Estimates from a network trained on simulations for materials that may not exist:

| formula | theory | remark | unrelaxed work of separation [J/m²] |
|---|---|---|---|
| crystalline Sb in contact with amorphous Al2O3 | ML-r2SCAN meta-GGA | a learned potential made the glass | 0.23 |